Machine-learning estimates, not calculations

ML-estimated r2SCAN+rVV10 predicts that a SrRuO$_{3}$ (010)/ThTe (100) junction has a W$_{sep}$ of 6.38 J m-2.
ML-estimated r2SCAN+rVV10 predicts that Ca (001) deposited on layered boron nitride-structured BN (0001) (remark: this method failed its lab check) has a W$_{sep}$ of 0.21 J m-2.
ML-estimated r2SCAN+rVV10 predicts that P63/mmc Ti2AlC(0001) on Pm-3m YPd3(100) has a W$_{sep}$ of 4.64 J m-2.
ML-estimated r2SCAN+rVV10 predicts that P6/mmm LaCu2(0001) on Fm-3m PbS(111) (remark: this method failed a lab check: work of separation) has a W$_{sep}$ of 2 J m-2.